A fitted model's guesses for possibly hypothetical materials (not first-principles results).

Sn3GeO5 [P2_1, No. 4], interstitial Rh
functional: ML-r2SCAN, against HSE06's band edges
defect's deepest level, from the nearer band edge: 0.96 eV